Machine-learning estimates for real and hypothetical materials (not calculations):

[ML-r²SCAN with HSE06 band edges] TiOs in contact with O-terminated diamond(001) (remark: this method failed a lab check): n-type barrier height = 3.62 eV
[ML-r²SCAN with HSE06 band edges] Ta2Co on CdSe(000-1) (remark: this method failed a lab check): n-type barrier height = 0.19 eV
[ML-r²SCAN with HSE06 band edges] Ti3Rh5 in contact with In2AsP(110) (remark: this method failed a lab check): n-type barrier height = -0.06 eV
[ML-r²SCAN with HSE06 band edges] RhBi in contact with AlGaN2(000-1) (remark: this method failed a lab check): n-type barrier height = 2.94 eV
[ML-r²SCAN with HSE06 band edges] LaC2 in contact with InGaAs2(110) (remark: this method failed a lab check): n-type barrier height = -0.23 eV
[ML-r²SCAN with HSE06 band edges] YB12 in contact with Si(001), with segregated Bi (remark: this method failed a lab check): n-type barrier height = 0.30 eV
[ML-r²SCAN with HSE06 band edges] TiAl2 on Si(001) (remark: this method failed a lab check): n-type barrier height = 0.26 eV
[ML-r²SCAN with HSE06 band edges] VB2 in contact with InP(001) (remark: this method failed a lab check): n-type barrier height = 0.29 eV
[ML-r²SCAN with HSE06 band edges] CaBi2 in contact with AlGaN2(0001) (remark: this method failed a lab check): n-type barrier height = 1.53 eV
[ML-r²SCAN with HSE06 band edges] V3Ge on 4H-SiC(0001) (remark: this method failed a lab check): n-type barrier height = 0.90 eV
[ML-r²SCAN with HSE06 band edges] HfSn on GaN(10-10) (remark: this method failed a lab check): n-type barrier height = 0.50 eV
[ML-r²SCAN with HSE06 band edges] YS in contact with F-terminated diamond(110) (remark: this method failed a lab check): n-type barrier height = 0.82 eV
[ML-r²SCAN with HSE06 band edges] RhPb in contact with BeTe(110) (remark: this method failed a lab check): n-type barrier height = 1.85 eV
[ML-r²SCAN with HSE06 band edges] Mg2La in contact with 3C-SiC(110) (remark: this method failed a lab check): n-type barrier height = 0.61 eV
[ML-r²SCAN with HSE06 band edges] AuIn2 in contact with F-terminated diamond(110) (remark: this method failed a lab check): n-type barrier height = 0.62 eV
[ML-r²SCAN with HSE06 band edges] TiH2 in contact with GaP(001) (remark: this method failed a lab check): n-type barrier height = 0.99 eV
[ML-r²SCAN with HSE06 band edges] Pb in contact with H-terminated diamond(001) (remark: this method failed a lab check): n-type barrier height = 4.91 eV
[ML-r²SCAN with HSE06 band edges] ZrNi2Si2 in contact with GaP(001) (remark: this method failed a lab check): n-type barrier height = 1.18 eV
[ML-r²SCAN with HSE06 band edges] Ti3Pt in contact with ZnO(000-1) (remark: this method failed a lab check): n-type barrier height = 0.01 eV
[ML-r²SCAN with HSE06 band edges] Nb6C5 on GaN(10-10) (remark: this method failed a lab check): n-type barrier height = 0.71 eV
[ML-r²SCAN with HSE06 band edges] WRh3 in contact with Si(111), with segregated Ga (remark: this method failed a lab check): n-type barrier height = 0.70 eV
[ML-r²SCAN with HSE06 band edges] LaZn on InP(001) (remark: this method failed a lab check): n-type barrier height = -0.01 eV
[ML-r²SCAN with HSE06 band edges] VNi2Ga in contact with AlN(0001) (remark: this method failed a lab check): n-type barrier height = 2.40 eV
[ML-r²SCAN with HSE06 band edges] FeNi in contact with AlGaN2(000-1) (remark: this method failed a lab check): n-type barrier height = 2.08 eV